Estimates, from a fitted model

ML-estimated bulk modulus [gigapascals]
GeO$_7$Sr$_3$Zr: 122
ZnInNO: 132
Mg0.1Sc0.9N0.94: 209
RuNbO4: 240
cobalt(III) bromide: 14.9
Ag$_2$C$_4$HgN$_4$: 17.3
NPtVZr: 240
In$_5$PrPt: 74
NiO$_{10}$W$_3$: 137
Fe$_6$Na$_3$P$_8$: 70
Se$_3$TiZn: 42.9
Ca$_{0.2}$Sr$_{0.8}$H$_2$O$_2$: 35.2
Cs2ReH9: 12.8
Hf0.96Co0.04: 104
Co$_3$NW$_3$: 360
CeRhP0.05As0.95: 95
Mg0.4704Ca0.0196Fe0.483Ti0.027O: 155
BaMgO$_6$PbTe: 118
In4MoAs3P3: 58
ORh (Pm-3m, cubic): 240
Cd$_3$Co$_6$F$_{33}$Mo$_2$Na$_3$: 49.7
Cd$_4$H$_2$O$_9$Pt$_2$: 115
COs$_3$: 395
Ni$_4$Os: 243